Surrogate-model predictions

We ran ML-predicted r2SCAN+rVV10 on CaTi2O4(010) on top of PtS(110) (remark: this method failed a lab check: work of separation) and found that its work of separation per unit area is 1.93 J/m^2.
When Pnma Ni2Si(100) on Pnnm NiSb2(010) is calculated with ML-predicted r2SCAN+rVV10, the work of separation per unit area is 2.05 J/m^2.
When NiAl(111) on top of cubic C(110) is calculated with ML-predicted r2SCAN+rVV10 (remark: this method failed a lab check: work of separation), the work of separation per unit area is 4.06 J/m^2.
We ran ML-predicted r2SCAN+rVV10 on Fm-3m Cu(100) on P21/m Ir4Si5(10-1) and found that its work of separation per unit area is 3.22 J/m^2.
When Sr3Ti2O7(001) on top of Ca2ZnN2(001) is calculated with ML-predicted r2SCAN+rVV10, the work of separation per unit area is 0.79 J/m^2.
When Fm-3m Ag(100) on I4/mmm Y2BiO2(101) is calculated with ML-predicted r2SCAN+rVV10, the work of separation per unit area is 1.04 J/m^2.
We ran ML-predicted r2SCAN+rVV10 on Pd7Se2(001) on top of GaAs(110) (remark: this method failed a lab check: work of separation) and found that its work of separation per unit area is 1.56 J/m^2.
When Sb2Te(0001) on top of AcH2(111) is calculated with ML-predicted r2SCAN+rVV10, the work of separation per unit area is 1.32 J/m^2.
When Cu(111) on a X2 oxyorthosilicate-type Y2SiO5(−111) substrate is calculated with ML-predicted r2SCAN+rVV10 (remark: this method failed a lab check: a work of adhesion's change between two substrates), the interface separation energy is 1.16 J/m^2.
When As(0001) on top of Fe(100) is calculated with ML-predicted r2SCAN+rVV10, the work of separation per unit area is 2.07 J/m^2.
When Ag2SeO4(001) on top of Se(10-10) is calculated with ML-predicted r2SCAN+rVV10, the work of separation per unit area is 0.43 J/m^2.
When Pd7Se4(100) on top of Cu2WS4(001) is calculated with ML-predicted r2SCAN+rVV10 (remark: this method failed a lab check: work of separation), the work of separation per unit area is 0.81 J/m^2.
We ran ML-predicted r2SCAN+rVV10 on hexagonal C(0001) on top of YCu5(10-10) and found that its work of separation per unit area is 1.05 J/m^2.
We ran ML-predicted r2SCAN+rVV10 on HfMo2(111) on top of RuB2(100) and found that its work of separation per unit area is 5.62 J/m^2.
When Hf(0001) on MoSi2(101) (molybdenum disilicide structure) is calculated with ML-predicted r2SCAN+rVV10 (remark: this method has passed no lab check, and failed one on pairs that react), the interface separation energy is 4.19 J/m^2.
When LaRu2(111) on top of ErMg(111) is calculated with ML-predicted r2SCAN+rVV10, the work of separation per unit area is 3.04 J/m^2.